Surrogate-model predictions

Crystal & Space group & Case & Method & Result \\
\hline
4H-SiC & - & complex of B substituting for C and the Pt_C substitutional defect at nearest-neighbour separation & estimated HSE06 & association energy for B_C(0) + Pt_C(+3) → B_C–Pt_C(+3) 1.45 eV \\
rhombohedral LaAlO3 & - & single Co interstitial paired with P occupying one O site at nearest-neighbour distance & ML-HSE06 & binding energy (attraction positive) for P_O(+3) + Co_i(+2) → P_O–Co_i(+5) -0.28 eV \\
litharge-type SnO & - & nearest-neighbor pair of a V_Sn vacancy and Lu on the Sn site & ML-predicted HSE06 & binding energy (positive if they attract) (Lu_Sn(-1) + v_Sn(-2) + h⁺ → Lu_Sn–v_Sn(-2)) 0.1 eV \\
rutile SnO2 & - & Li_i defect adjacent to Sb occupying one Sn site & estimated HSE06 & binding energy with pair and constituents neutral -0.37 eV \\
β-Si3N4 & P63/m & S on N's site next to S on N's site & estimated HSE06 & binding energy (positive if they attract) (Fermi level at mid-gap) -0.56 eV \\
zinc-blende InP & F-43m & C on In's site next to interstitial vanadium (V, which isn't a vacancy) & ML-predicted HSE06 & E$_{bind}$ (positive if bound) for (C$_{In}$–vanadium$_{i}$)$^{×}$ from C$_{In}^{•}$ + vanadium$_{i}^{×}$ + e⁻ 1.78 eV \\
bixbyite Y2O3 & - & P on Y's site next to interstitial O & surrogate HSE06 & binding energy (positive if they attract) (P_Y(+2) + O_i(+1) → P_Y–O_i(+3)) -0.06 eV \\
B4 ZnO & - & complex of a single P atom replacing O and a single B atom replacing Zn at nearest-neighbour separation & ML-estimated HSE06 & defect-pair binding energy for B_Zn(+1) + P_O(0) → B_Zn–P_O(+1) 0.98 eV \\
silicon & - & Ag_Si-V_Si pair & ML-predicted HSE06 & charge-conserving binding energy for Ag_Si(-1) + v_Si(-1) → Ag_Si–v_Si(-2) 3.02 eV \\
HfZrO4 & Pc & I_O-Mn_i complex, an ordered alloy & estimated HSE06 & binding energy (positive if they attract) (I_O(+1) + Mn_i(+3) → I_O–Mn_i(+4)) -0.11 eV \\
β-Ga2O3 & - & La-on-Ga substitution as a nearest neighbour of In on the Ga sublattice & ML-predicted HSE06 & binding energy (positive if they attract) (between neutral defects) -0.01 eV \\
InGaZnO4 & P2/m & substitutional Ge on the Zn site and the Sr-on-Ga substitution side by side, an ordered alloy & ML-HSE06 & binding energy (positive if they attract) (between neutral defects) 3.04 eV \\
θ-Al2O3 & C2/m & B in place of one Al atom paired with Sc at an Al site & ML-predicted HSE06 & complex binding energy for total charge 0 0.19 eV \\
monoclinic ZrO2 & - & Be on Zr's site next to interstitial O & ML-HSE06 & E_B (neutral) 1.8 eV \\
alpha-Ge & - & nearest-neighbor pair of Te replacing a Ge atom and a Sn atom occupying a Ge site & estimated HSE06 & energy gain upon Sn_Ge(0) + Te_Ge(+2) → Sn_Ge–Te_Ge(+2) 0.06 eV \\
zinc-blende ZnSe & F-43m & Nb_Zn-Cu_i pair & estimated HSE06 & binding energy (positive if they attract) (Fermi level at the valence band's top) -0.15 eV \\
hafnon, HfSiO4 & - & Zn on the Hf sublattice next to an empty Hf lattice site & surrogate HSE06 & binding energy for E_F pinned at mid-gap -1.92 eV \\
monoclinic HfO2 & - & Mg_Hf substitutional defect and the Co interstitial side by side & ML-predicted HSE06 & binding energy associated with Mg_Hf(0) + Co_i(+2) → Mg_Hf–Co_i(+2) 1.37 eV \\
zinc-blende SiGe & F-43m & O in place of one Si atom beside substitutional B on the Si sublattice, an ordered alloy & ML-HSE06 & energy lowering upon pairing, B_Si(-1) + O_Si(0) → B_Si–O_Si(-1) 0.17 eV \\
2H-WS2 & P63/mmc & Nb substituting for W paired with Zn at a site normally held by W at nearest-neighbour distance & estimated HSE06 & binding energy of the pair in charge state -1 0.2 eV \\
zinc-blende GaSb & F-43m & Mg_Ga-Sn_Ga pair & ML-estimated HSE06 & neutral-state association energy 0.97 eV \\
wurtzite GaN & - & Si_Ga-Be_i complex & surrogate HSE06 & binding energy for all-neutral constituents -0.2 eV \\
2H-MoS2 & P63/mmc & nearest-neighbor pair of fluorine replacing a sulfur atom and arsenic on the molybdenum site & ML-HSE06 & energy lowering upon pairing, As_Mo(-1) + F_S(+1) → As_Mo–F_S(0) 1.12 eV \\
zinc-blende GaP & - & Be substituting for Ga next to Mg at a site normally held by Ga & ML-predicted HSE06 & energy gain upon Be_Ga(-1) + Mg_Ga(-1) → Be_Ga–Mg_Ga(-2) -0.32 eV \\